All results below come from a machine-learned surrogate that estimates what the named method would give; none is a calculation or measurement. Some random noise has been added.

ML-estimated HSE predicts the pairing energy (isolated defects minus complex) for neutral defects for a Cl interstitial defect next to a substitutional vanadium impurity at the Ti site in antiferrodistortive SrTiO3 to be 3.0 eV.
When the complex formed by carbon replacing oxygen and the gold interstitial (C<sub>O</sub>–Au<sub>i</sub>) in cubic Y<sub>2</sub>O<sub>3</sub> is treated with ML-estimated HSE, the binding energy (energy released on pairing) for neutral defects is 2.6 eV.
If you need the binding energy Eb (neutral defects, positive = bound) for the Zr–Mo complex (Zr_i–Mo_i) in cubic ZnS, ML-estimated HSE gives 2.26 eV.
ML-estimated HSE predicts the binding energy (positive if they attract) (between neutral defects) for the Te_O-Nb_i complex in α-tin(II) oxide (P4/nmm) to be -0.4 eV.
Property: pairing energy (neutral pair from neutral constituents, positive means attraction); system: the Se–N complex (Se_As–N_i) in zinc-blende GaAs; ML-estimated HSE value: about 0.96 eV.
Estimated E_bind (neutral defects, positive = bound) for a barium atom occupying a zinc lattice site paired with a lithium atom occupying a zinc lattice site in ZnSe (ML-estimated HSE): about 0.7 eV.
Method: ML-estimated HSE; property: pair stabilization energy (energy saved by combining two neutral defects into a neutral complex); structure: an added Ni atom on top of the layer in the first coordination shell of the Ba_W substitutional defect in ML WSe2; value: about 2.1 eV.
The predicted binding energy Eb (positive means attraction) for neutral defects for a pair made of substitutional Ga on the Zr site and Pt in an interstitial position in ordered Hf0.5Zr0.5O2 (Pc, No. 7, modeled as an ordered alloy), using ML-estimated HSE, is about 5.6 eV.
